Machine-learning estimates for possibly hypothetical materials (not first-principles results).

| compound | space group | case | method | remark | result |
|---|---|---|---|---|---|
| glassy P<sub>0.53</sub>Ca<sub>0.25</sub>As<sub>0.22</sub> | - | - | ML-r²SCAN+rVV10 | a learned potential made the glass | E 41.8 GPa |
| Sr3NF3 | P21/m | La on Sr's site | ML-HSE06 | further charges may be stable | donor level (0/+1) above E<sub>v</sub> 2.68 eV |
| amorphous Si73Ti18B9 oxynitride with 7% N | - | - | ML-r2SCAN | a learned potential made the glass | ε<sub>s</sub> 5.33 |
| BaSr<sub>2</sub>Mn<sub>3</sub>As<sub>6</sub> | #47 | - | ML-r2SCAN | - | K<sub>0</sub> 49.0 GPa |
| NbYB | Cmcm | (010) surface | ML-r2SCAN | - | specific surface energy 0.99 J m-2 |
| BiAl3Te6 | P21/m | - | ML-r2SCAN | - | estimated bandgap 0.55 eV |
| Nb<sub>3</sub>SC | #221 | S_Nb + Nb_S antisite pair, charge: 0 | ML-r2SCAN | - | total energy change on exchanging the positions of two nearby atoms 4.24 eV |
| amorphous Si5S70Te20Se5 | - | - | ML-r²SCAN+rVV10 | a learned potential made the glass | formation energy 0.02 eV per atom |
| amorphous Al47As43Sc10 oxide | - | - | ML-r2SCAN | a learned potential made the glass | formation energy -2.67 eV per atom |
| TiS<sub>2</sub>/1L WSe<sub>2</sub> junction | - | - | ML-r²SCAN+rVV10 | - | unrelaxed interfacial cleavage energy 0.31 J m-2 |
| W(110) coating on KCl(001) | - | - | ML-r²SCAN+rVV10 with HSE06 band edges | - | Schottky barrier Φ<sub>n</sub> 2.47 eV |
| Rh(001) on PbF2(110) (fluorite structure) | - | - | ML-r²SCAN+rVV10 with HSE06 band edges | - | Schottky barrier Φ<sub>n</sub> 2.70 eV |
| glassy silicon calcium oxynitride (Ca/(Si+Ca) = 0.21, N/(N+O) = 0.1) | - | - | ML-r²SCAN+rVV10 | a learned potential made the glass | formation energy -2.84 eV per atom |
| Zr(10-10)/1L MoS<sub>2</sub> junction | - | - | ML-r²SCAN+rVV10 | - | unrelaxed interfacial cleavage energy 3.11 J m-2 |
| Ba<sub>2</sub>Si<sub>2</sub>P | #69 | neutral vacant Si site (Vac<sub>Si</sub>), Si-rich | ML-r2SCAN | - | E<sub>f</sub> 1.62 eV |
| Mo(110) coating on HfSiO<sub>4</sub>(100) | - | - | ML-r²SCAN+rVV10 | this method failed a lab check | separation work 1.38 J m-2 |
| C<sub>29</sub>H<sub>33</sub>BBrO<sub>2</sub>P | #1 | - | ML-r²SCAN+rVV10 | - | electron band mass 8.1 mₑ |
| film of Sc<sub>3</sub>Si<sub>5</sub> on H-terminated diamond(001) | - | - | ML-r2SCAN | - | areal energy density of the interface 1.54 J m-2 |
| amorphous SiO<sub>2</sub> with an Au<sub>3</sub>Ti overlayer | - | - | ML-r2SCAN | a learned potential made the glass | work of separation with slabs frozen at the interface geometry 0.58 J m-2 |
| P-3m1 SnS2(0001) on Pnnm FeP2(001) | - | - | ML-r²SCAN+rVV10 with HSE06 band edges | - | valence band offset ΔE<sub>v</sub> (positive if lower in FeP<sub>2</sub>) -0.79 eV |
| amorphous Si56Al44 oxynitride with 31% N | - | - | ML-r²SCAN+rVV10 | a learned potential made the glass | formation energy -2.40 eV per atom |
| MgAs<sub>4</sub>O<sub>9</sub> | #13 | - | ML-r²SCAN, quasi-harmonic to first order | - | r2SCAN-calculated average linear thermal expansivity at T = 300 K 7.2 ppm/K |
| Y<sub>7</sub>NBr<sub>12</sub> | #148 | - | ML-r²SCAN+rVV10 | - | estimated bandgap 0.03 eV |
| glassy Se<sub>0.51</sub>In<sub>0.28</sub>Te<sub>0.21</sub> | - | - | ML-r²SCAN+rVV10 | a learned potential made the glass | formation energy -0.36 eV per atom |
| PbY<sub>5</sub>Te<sub>4</sub>(103) surface | #71 | - | ML-BEEF-vdW, on RPBE's structures | - | E<sub>ads</sub>(H) from BEEF-vdW 0.13 eV |
| NaSCN·2H2O | P-1 | - | ML-HSE06 | - | estimated bandgap 5.64 eV |
| La<sub>2</sub>NSb | #166 | - | ML-PBEsol | - | estimated bandgap 0.00 eV |
| glassy Ti<sub>0.66</sub>Nb<sub>0.18</sub>Pb<sub>0.16</sub>O<sub>1.93</sub> | - | - | ML-r²SCAN+rVV10 | a learned potential made the glass | E 89 GPa |
| CsUI<sub>6</sub>(0001) surface | #148 | - | an ML model of the study of adsorption in HSE06 (starting from r²SCAN+rVV10's structures) | - | CO adsorption energy (HSE06) 0.04 eV |
| CaGd<sub>2</sub>Fe<sub>2</sub>O<sub>7</sub> | #1 | - | ML-r²SCAN+U and HSE06 | - | ε<sub>∞</sub> 4.70 |
| TaMn<sub>7</sub>Ir<sub>64</sub>Ru<sub>8</sub> | #156 | - | ML-r2SCAN | - | K<sub>0</sub> 334 GPa |
| Zr<sub>2</sub>TaB<sub>6</sub>(10-11) surface | #191 | - | ML-r2SCAN | - | specific surface energy 2.82 J m-2 |